interface between W (110) and Pd-ended PdCoO2 (0001); ML-r2SCAN+rVV10 (remark: this method failed a lab check); work of separation 5.86 J/m²
GaN (10-10) with a GdB6 overlayer; ML-DFT-r2SCAN; interface energy 1.48 J/m²
amorphous silicon boron aluminum oxide (B/(Si+B+Al) = 0.31, Al/(Si+B+Al) = 0.24); ML-r2SCAN+rVV10 (remark: a learned potential made the glass); density 2.21 g/cm³
KTb2AtPbSe4(11-1) surface (space group P-1, triclinic); ML-RPBE; adsorption energy of H by RPBE 1.18 eV
BeZn3Cd4S8 (space group P2_12_12_1, orthorhombic), at 300 K; ML-DFT-r2SCAN; isotopically pure lattice thermal conductivity 5.6 W/(m K)
NbPdGe (space group Pnma, orthorhombic); ML-DFT-r2SCAN; mean linear thermal expansion at 300 K 9.1 ppm/K
VIrP (space group Pnma); ML-DFT-r2SCAN (remark: without LO-TO splitting); highest zone-center phonon frequency 440 cm⁻¹
SiSn4GeS12 (space group P2_1, monoclinic), at 300 K; ML-r2SCAN+rVV10; isotopically pure lattice thermal conductivity 1.11 W/(m K)
AlGaN2 (0001) with a GdSi overlayer; ML-r2SCAN with HSE06 band edges (remark: this method failed a lab check; 4f levels left out); electron barrier 0.75 eV
LaLu2O4Cl (space group P31m, trigonal); ML-DFT-r2SCAN; static dielectric constant 14.4
MgAl2Te4 (space group Fd-3m); ML-r2SCAN+rVV10; mean electron effective mass 0.33 electron masses
Ge7CF32 (space group I-43m, cubic), at 300 K; ML-DFT-r2SCAN; isotopically pure lattice thermal conductivity 0.71 W/(m K)
Li4BaTe3 (space group P4/mmm); ML-r2SCAN+rVV10; hole mass 0.64 m_e
ZnGaAsTe (space group I2_12_12_1, orthorhombic); ML-DFT-r2SCAN; electronic permittivity by r2SCAN 10.0
amorphous silicon niobium oxide (Nb/(Si+Nb) = 0.49); ML-r2SCAN+rVV10 (remark: a learned potential made the glass); Young's modulus 58 GPa
interface between K (110) and PbWO4 (101); ML-r2SCAN+rVV10 (remark: this method failed a lab check); work of separation 0.58 J/m²
NaTbP2S6 (space group R3); ML-DFT-r2SCAN; shear modulus 10.2 GPa
a-Ga0.7Mg0.3O1.16N0.13/4H-SiC; ML-r2SCAN with hybrid band edges (remark: a learned potential made the glass; this method failed a lab check); electron barrier -0.88 eV
Ti2C(01-11) surface (space group P-3m1, trigonal); an ML model of the study of adsorption in HSE06 (starting from r2SCAN's structures); adsorption energy of H2O by HSE06 -1.32 eV
amorphous TiSe2 on InGaAs2; ML-r2SCAN with hybrid band edges (remark: a learned potential made the glass; this method failed a lab check); electron barrier 1.45 eV
Ag2Al2SeTe3 (space group C2), Al vacancy; ML-r2SCAN with HSE06 band edges (remark: further charges may be stable); transition level above valence band (+1/0) 0.33 eV
Zr3S2Sn2 (space group P-4m2, tetragonal); ML-DFT-r2SCAN; formation energy -1.06 eV per atom
Er2Ti3AlP6 (space group I-42m, tetragonal); ML-DFT-r2SCAN (remark: 4f levels left out); predicted band gap 0.00 eV
InPaI6 (space group C2/m, monoclinic); ML-DFT-r2SCAN; predicted band gap 0.97 eV
interface between Cu3Au (111) and NaTaO3 (010); ML-r2SCAN+rVV10 with HSE06 band edges; electron barrier 0.69 eV
ZnSiN2 (010)/PbTe (111) stack, fit 3; ML-r2SCAN+rVV10 with HSE06 band edges; valence offset (film less substrate) -2.03 eV
ScLaZrAg (space group C2, monoclinic); ML-DFT-r2SCAN; plasma frequency 2.49 eV
crystalline NbZr on top of a-SiO2; ML-DFT-r2SCAN (remark: a learned potential made the glass); unrelaxed work of separation 2.97 J/m²
amorphous tantalum barium germanium titanium oxide (Ba/(Ta+Ba+Ge+Ti) = 0.23, Ge/(Ta+Ba+Ge+Ti) = 0.2, Ti/(Ta+Ba+Ge+Ti) = 0.16); ML-r2SCAN+rVV10 (remark: a learned potential made the glass); formation energy -2.93 eV/atom
Th2MgNi3Sn2Po2 (space group C2, monoclinic); ML-DFT-r2SCAN; predicted band gap 0.33 eV
SrMgB2O5 (space group P21/c), B on Sr's site; ML-DD-RSH-CAM (remark: further charges may be stable); transition level above valence band (+1/0) 5.46 eV
P6/mmm SrAg5(0001) on F-43m BeS(110); ML-r2SCAN+rVV10 (remark: this method failed a lab check); work of separation 0.63 J/m²